Surrogate-model predictions

{"compound": "2H-MoS2", "space_group": "P63/mmc", "system": "Mo interstitial paired with an extra, interstitial Ni atom", "method": "estimated HSE06", "remark": "shallow levels aren't counted", "transition level below conduction band (+2/+1) [eV]": 0.7}
{"compound": "HfZrO4", "space_group": "Pc", "system": "complex of a La_Zr substitution and a missing hafnium atom, an ordered alloy", "method": "ML-predicted HSE06", "fixed-charge binding energy for La_Zr(-1) + v_Hf(-4) → La_Zr–v_Hf(-5) [eV]": -0.1}
{"compound": "BeO", "space_group": "P63mc", "system": "+3 state of In in interstitial configuration, wurtzite", "method": "ML-estimated r2SCAN", "diffusion barrier [eV]": 1.81}
{"compound": "wurtzite GaN", "system": "substitutional Y on the Ga site adjacent to Y on the Ga sublattice", "method": "ML-HSE06", "binding energy (positive if they attract) (Fermi level at the valence band's top) [eV]": -0.11}
{"compound": "zinc-blende GaAs", "system": "K on Ga's site next to Te on As's site", "method": "ML-HSE06", "remark": "shallow levels aren't counted", "transition level above valence band (0/-1) [eV]": 0.31}
{"compound": "α-quartz SiO2", "system": "Cu at a site normally held by Si as a nearest neighbour of substitutional Re on the Si site", "method": "ML-HSE06", "remark": "shallow levels aren't counted", "ε(0/-1) referenced to the valence band edge [eV]": 3.37}
{"compound": "zinc-blende InP", "system": "Ga in place of one In atom paired with a Be interstitial", "method": "surrogate HSE06", "remark": "shallow levels aren't counted", "ε(+2/0) referenced to the valence band edge [eV]": 1.31}
{"compound": "β-Ga2O3", "system": "single H interstitial immediately neighbouring the Ag_Ga substitutional defect", "method": "surrogate HSE06", "neutral binding energy [eV]": 3.67}
{"compound": "diamond", "system": "single S atom replacing C and interstitial Co on neighbouring sites", "method": "estimated HSE06", "defect-pair binding energy for S_C(0) + Co_i(0) → S_C–Co_i(0) [eV]": 2.08}
{"compound": "wurtzite AlN", "system": "first-neighbour pair formed by one Sn atom in place of a host Al atom and a single As atom replacing N", "method": "ML-estimated HSE06", "association energy for As_N(0) + Sn_Al(+1) → As_N–Sn_Al(+1) [eV]": 0.24}
{"compound": "orthorhombic NiSi", "system": "S(Si) diffusing via V(Si)", "method": "surrogate r2SCAN", "migration barrier [eV]": 1.47}
{"compound": "fluorite CaF2", "system": "complex of a beryllium atom at an interstitial site and a F_i interstitial", "method": "ML-predicted HSE06", "remark": "shallow levels aren't counted", "position of the +2/+1 level above the VBM [eV]": 0.51}